At the ML-r²SCAN+rVV10 level, monolayer PtTe2 on NiTe2 shows an unrelaxed work of adhesion of 0.4 J m-2. At the ML-r²SCAN+rVV10 level, monolayer α-In2Se3 (tetrahedral In down) on Pt3Sn(111) shows an unrelaxed work of adhesion of 0.5 J m-2. According to ML-r²SCAN+rVV10, single-layer WSe2 on a Pt(110) electrode has an unrelaxed work of adhesion of 1.4 J m-2. According to ML-r²SCAN+rVV10, monolayer ZrS2 on TaN(110) has an unrelaxed work of adhesion of 2.2 J m-2. At the ML-r²SCAN+rVV10 level, single-layer WSSe (Se side down) on a Cu(110) electrode shows an unrelaxed work of adhesion of 0.9 J m-2. According to ML-r²SCAN+rVV10, single-layer ZrNCl on a ZrC(100) electrode has an unrelaxed work of adhesion of 0.5 J m-2. According to ML-r²SCAN+rVV10, single-layer SnSe on a Nb2CS2 electrode has an unrelaxed work of adhesion of 0.4 J m-2. At the ML-r²SCAN+rVV10 level, monolayer WSe2 on RuO2(110) shows an unrelaxed work of adhesion of 0.4 J m-2. According to ML-r²SCAN+rVV10, single-layer PdSe2 on a Td-WTe2 electrode has an unrelaxed work of adhesion of 0.3 J m-2. At the ML-r²SCAN+rVV10 level, monolayer PdS2 on graphite shows an unrelaxed work of adhesion of 0.3 J m-2. According to ML-r²SCAN+rVV10, single-layer PtSe2 on an IrTe2 electrode has an unrelaxed work of adhesion of 0.4 J m-2. At the ML-r²SCAN+rVV10 level, monolayer HfS2 on Au(111) shows an unrelaxed work of adhesion of 0.5 J m-2.